compound, space group, case, theory, E_sol relative to the pure solute element [eV]
rhombohedral bismuth (Bi), R3̄m, dilute Au dopant, ML-r2SCAN+rVV10, 0.82